A fitted model's guesses for known or invented materials (not calculations).

ML-r²SCAN run on Sc6Nb6V7Co2Ge7 (Pm, no. 6) finished: ρ(300 K) = 155 μΩ-cm
ML-r²SCAN run on Mn18Ga4Ge2C3N3 (Fm-3m, no. 225) finished: ρ(300 K) = 93 μΩ-cm
ML-r²SCAN run on intermetallic LiBa4 (I4/mmm, no. 139) finished: ρ(300 K) = 65 μΩ-cm
ML-r²SCAN run on lithium aluminum germanide LiAlGe (P4/nmm, no. 129) finished: ρ(300 K) = 64 μΩ-cm
ML-r²SCAN run on intermetallic Rh2Al (Pnma, no. 62) finished: ρ(300 K) = 37.1 μΩ-cm
ML-r²SCAN run on Hf4NiSiB6 (Pmm2) finished: ρ(300 K) = 19.5 μΩ-cm
ML-r²SCAN run on yttrium platinum selenide YPt3Se4 (Pm-3n, no. 223) finished: ρ(300 K) = 104 μΩ-cm
ML-r²SCAN run on intermetallic Ti4Mn2InSn (P-4m2, no. 115) finished: ρ(300 K) = 72 μΩ-cm
ML-GGA-PBEsol run on NiCoRhSi (Pbam) finished: ρ(300 K) = 26.5 μΩ-cm
ML-r²SCAN run on intermetallic Y2Ir2Cu (Immm, no. 71) finished: ρ(300 K) = 27.3 μΩ-cm
ML-GGA-PBEsol run on Sr3Rh3P (C2/m) finished: ρ(300 K) = 66 μΩ-cm
ML-r²SCAN run on praseodymium ruthenium phosphide PrRuP (P4/nmm, no. 129) finished: ρ(300 K) = 44.9 μΩ-cm
ML-r²SCAN run on zirconium ruthenium sulfide ZrRu7S16 (R-3m, no. 166) finished: ρ(300 K) = 136 μΩ-cm
ML-r²SCAN run on intermetallic MgIn8Ir3Pd3 (P2/c, no. 13) finished: ρ(300 K) = 19.8 μΩ-cm
ML-r²SCAN run on CoAg (I41/amd) finished: ρ(300 K) = 4.58 μΩ-cm
ML-r²SCAN run on Th21MnSiGe14 (P1) finished: ρ(300 K) = 164 μΩ-cm
ML-r²SCAN run on Y3Zn4Ge4 (Immm) finished: ρ(300 K) = 38.4 μΩ-cm
ML-PBEsol + spin-orbit coupling run on Re3N (P-6m2) finished: ρ(300 K) = 14.2 μΩ-cm
ML-GGA-PBEsol run on intermetallic Co2FeSn (Fm-3m, no. 225) finished: ρ(300 K) = 7.1 μΩ-cm
ML-PBEsol + spin-orbit coupling run on Y2IrPd8 (P4/mmm) finished: ρ(300 K) = 21.8 μΩ-cm
ML-r²SCAN run on sodium titanium niobium selenide NaTiNbSe4 (Cm, no. 8) finished: ρ(300 K) = 135 μΩ-cm
ML-r²SCAN run on Ba3Ti2As5Pd8Rh3 (P1, no. 1) finished: ρ(300 K) = 103 μΩ-cm
ML-GGA-PBEsol run on chromium rhodium nitride Cr3RhN (Pm-3m, no. 221) finished: ρ(300 K) = 50 μΩ-cm
ML-r²SCAN run on Sc2InC (P63/mmc) finished: ρ(300 K) = 23.4 μΩ-cm